At the ML-DFT (r2SCAN) level, Y3ScO6 (R-3, rhombohedral) shows a direction-averaged phonon thermal conductivity of the isotopically pure crystal at 300 K from the Boltzmann transport equation with r2SCAN of 12 W/m-K. According to ML-DFT (r2SCAN), Ag24AsP7Se32 (Cm, monoclinic) (at a temperature of 300 K) has a lattice contribution to thermal conductivity in the isotopically pure limit of 0.25 W/m-K. According to ML-r2SCAN+rVV10, Co3MnSe4 (P-43m, cubic) (at a temperature of 300 K) has a lattice contribution to thermal conductivity in the isotopically pure limit of 8 W/m-K. According to ML-r2SCAN+rVV10, FrZnI3 (Cmc21, orthorhombic) (at a temperature of 300 K) has a lattice contribution to thermal conductivity in the isotopically pure limit of 0.27 W/m-K. According to ML-r2SCAN+rVV10, terbium metaborate (Pccn, orthorhombic) has a direction-averaged phonon thermal conductivity of the isotopically pure crystal at 300 K from the Boltzmann transport equation with r2SCAN of 7 W/m-K. At the ML-DFT (r2SCAN) level, RbGe2S3 (R-3m) (at 300 K) shows a lattice contribution to thermal conductivity in the isotopically pure limit of 1.4 W/m-K. At the ML-r2SCAN+U level, Li2V2CrSi3O12 (I222) (at 300 K) shows a lattice contribution to thermal conductivity in the isotopically pure limit of 6 W/m-K. According to ML-r2SCAN+U, Ba4Mn3TiO12 (R-3m) (at 300 K) has a lattice contribution to thermal conductivity in the isotopically pure limit of 6 W/m-K. According to ML-r2SCAN+rVV10, Al3SbAs2 (Imm2) (at 300 K) has a lattice contribution to thermal conductivity in the isotopically pure limit of 47 W/m-K. At the ML-DFT (r2SCAN) level, LaAgZrS4 (C2/m, monoclinic) (at a temperature of 300 K) shows a lattice contribution to thermal conductivity in the isotopically pure limit of 1.1 W/m-K. At the ML-r2SCAN+rVV10 level, TlAgMgHgSe4 (I-4) (at 300 K) shows a lattice contribution to thermal conductivity in the isotopically pure limit of 0.5 W/m-K. According to ML-DFT (r2SCAN), Zn32Ta15SbO72 (P3, trigonal) (at a temperature of 300 K) has a lattice contribution to thermal conductivity in the isotopically pure limit of 2.4 W/m-K. According to ML-DFT (r2SCAN), caesium tungstate (Pnma, orthorhombic) has a direction-averaged phonon thermal conductivity of the isotopically pure crystal at 300 K from the Boltzmann transport equation with r2SCAN of 0.5 W/m-K. At the ML-DFT (r2SCAN) level, CsCa(CO3)F (P-62m) (at 300 K) shows a lattice contribution to thermal conductivity in the isotopically pure limit of 1.5 W/m-K. At the ML-r2SCAN+rVV10 level, Ba3YInS6 (R-3c, rhombohedral) (at a temperature of 300 K) shows a lattice contribution to thermal conductivity in the isotopically pure limit of 2.1 W/m-K. According to ML-r2SCAN+rVV10, Ga2S5 (C2/m, monoclinic) (at a temperature of 300 K) has a lattice contribution to thermal conductivity in the isotopically pure limit of 6 W/m-K. According to ML-r2SCAN+U, Ba2AcLaFe2Cu2O10 (P-1, triclinic) (at a temperature of 300 K) has a lattice contribution to thermal conductivity in the isotopically pure limit of 2.5 W/m-K. According to ML-r2SCAN+rVV10, ordered Cs7.5Li0.5AgAs3 (P1, triclinic) (at a temperature of 300 K) has a lattice contribution to thermal conductivity in the isotopically pure limit of 0.29 W/m-K. According to ML-r2SCAN+U, Al4TeSeO10 (R-3, rhombohedral) (at a temperature of 300 K) has a lattice contribution to thermal conductivity in the isotopically pure limit of 15 W/m-K. At the ML-r2SCAN+rVV10 level, CaY2HfSe6 (I-4m2) (at 300 K) shows a lattice contribution to thermal conductivity in the isotopically pure limit of 2.2 W/m-K. According to ML-r2SCAN+U, MnInO(PO4) (P21/c, monoclinic) (at a temperature of 300 K) has a lattice contribution to thermal conductivity in the isotopically pure limit of 3 W/m-K. According to ML-r2SCAN+rVV10, TmOBr (P4/nmm, tetragonal) (at a temperature of 300 K) has a lattice contribution to thermal conductivity in the isotopically pure limit of 7 W/m-K. At the ML-DFT (r2SCAN) level, CsKHfTe3 (C2/c, monoclinic) shows a direction-averaged phonon thermal conductivity of the isotopically pure crystal at 300 K from the Boltzmann transport equation with r2SCAN of 0.4 W/m-K. At the ML-DFT (r2SCAN) level, MnAl4Zn3TeSe9 (R3m, rhombohedral) (at a temperature of 300 K) shows a lattice contribution to thermal conductivity in the isotopically pure limit of 8 W/m-K. According to ML-r2SCAN+rVV10, GaSiSe (R-3m, rhombohedral) has a direction-averaged phonon thermal conductivity of the isotopically pure crystal at 300 K from the Boltzmann transport equation with r2SCAN of 27 W/m-K. At the ML-DFT (r2SCAN) level, LiBa2ReO6 (I4/m, tetragonal) (temperature: 300) shows a direction-averaged phonon thermal conductivity of the isotopically pure crystal at 300 K from the Boltzmann transport equation with r2SCAN of 1.6 W/m-K. According to ML-r2SCAN+rVV10, CuMnAlTe3 (Cm, monoclinic) has a direction-averaged phonon thermal conductivity of the isotopically pure crystal at 300 K from the Boltzmann transport equation with r2SCAN of 6 W/m-K. At the ML-DFT (r2SCAN) level, beryllia (P63mc, hexagonal) shows a direction-averaged phonon thermal conductivity of the isotopically pure crystal at 300 K from the Boltzmann transport equation with r2SCAN of 279 W/m-K. According to ML-DFT (r2SCAN), BePbP2 (Pna21, orthorhombic) (at a temperature of 300 K) has a lattice contribution to thermal conductivity in the isotopically pure limit of 15 W/m-K. According to ML-DFT (r2SCAN), Ca4OsO6 (R-3c, rhombohedral) (at a temperature of 300 K) has a lattice contribution to thermal conductivity in the isotopically pure limit of 4 W/m-K. According to ML-DFT (r2SCAN), La3Ag3Bi4 (I-43d, cubic) (temperature: 300) has a direction-averaged phonon thermal conductivity of the isotopically pure crystal at 300 K from the Boltzmann transport equation with r2SCAN of 1.5 W/m-K. At the ML-DFT (r2SCAN) level, SiH18C11O5 (Cmc21, orthorhombic) (temperature: 300) shows a direction-averaged phonon thermal conductivity of the isotopically pure crystal at 300 K from the Boltzmann transport equation with r2SCAN of 1.3 W/m-K.